Formula & Symmetry & System & Method & Remark & Result \\
\hline
Cu3Au(111) contact to SnS2 monolayer & - & - & ML-r²SCAN+rVV10 with HSE06 band edges & this method failed a lab check & electron barrier 0.18 eV \\
LaSiTe3 & R-3 & - & ML-r2SCAN & - & shear modulus 7.6 GPa \\
BaSr14Ca & P4/mmm & - & ML-r2SCAN & - & plasma frequency 2.04 eV \\
orthorhombic BaPbTi2S6 & Pmn21 & - & ML-HSEsol & - & static dielectric constant 98 \\
amorphous In42Ga34Zn13Mg11 oxide & - & - & ML-r²SCAN+rVV10 & a learned potential made the glass & Young's modulus 109 GPa \\
OI & P42/m & (120) surface & ML-r²SCAN+rVV10 & - & surface energy 0.22 J/m² \\
Be(0001)/YF3(001) interface & - & - & ML-r²SCAN+rVV10 & this method failed a lab check & work of separation 0.58 J/m² \\
interface of Al0.5625Ga0.4375As0.9375Sb0.0625 with In0.75Al0.125Ga0.125As grown on InP0.6875Sb0.3125(001) & - & - & ML-HSE06 + SOC & this method failed a lab check & electron barrier from the first layer into the second -0.59 eV \\
tetragonal Th2Au(102) surface & P4/nmm & - & ML-r2SCAN & - & work function 3.35 eV \\
R-3m Pt2Te3(0001) on I41/a ZrGeO4(001) & - & - & ML-r²SCAN+rVV10 with HSE06 band edges & this method failed a lab check & electron barrier 1.76 eV \\
trigonal Zr5Mg4C4(0001) surface & P-3m1 & - & ML-r2SCAN & - & work function 4.05 eV \\
MgSiP2 & Pna21 & Al on P's site, in the growth that favours it most & ML-r²SCAN with HSE06 band edges & further charges may be stable & formation energy with Fermi level in mid gap 3.23 eV \\
orthorhombic SrLu2O4 & Cmcm & - & ML-PBE0 & - & static dielectric constant 17.6 \\
a-ZrO2 covered by crystalline WAlN2, with 7 interfacial O atoms per nm² & - & - & ML-r2SCAN & a learned potential made the glass & unrelaxed work of separation 4.83 J/m² \\
Y3NiB5 & P-62m & - & ML-r2SCAN & - & phonon-limited resistivity at 300 K 48 μΩ cm \\
interface of K0.5Ag0.5NbO3 with LaScO3 grown on Ba0.5Pb0.5TiO3(001) & - & - & an ML model of a dielectric-dependent hybrid + SOC & this method failed a lab check & electron barrier from the first layer into the second 3.21 eV \\
orthorhombic BaY2Si18 & Fmmm & - & ML-r2SCAN & - & phonon-limited resistivity at 300 K 36.5 μΩ cm \\
Fm-3m BaS(100) on I4/mmm OsAl2(001) & - & - & ML-r²SCAN+rVV10 & this method failed a lab check & work of separation 0.85 J/m² \\
La3Mo4O16F & P-1 & Zr on La's site & ML-DD-RSH-CAM & further charges may be stable & transition level above valence band (0/-1) 6.38 eV \\
lead-tin yellow type I (Pb2SnO4) & P42/mbc & - & ML-r²SCAN+rVV10 & - & static dielectric constant 12.3 \\
monoclinic MoNiGa(20-1) surface & C2/m & - & ML-RPBE & - & adsorption energy of OH by RPBE -0.32 eV \\
MgCrF6 & R-3 & (0001) surface, from the bulk band edges & ML-HSE06 & - & ionization energy 10.97 eV \\
Ta2AlC on an InGaP2(110) substrate & - & - & ML-r2SCAN & - & interface energy 0.48 J/m² \\
Sr2Se3N4O9 & Pa-3 & - & ML-r2SCAN & - & formation energy -1.02 eV per atom \\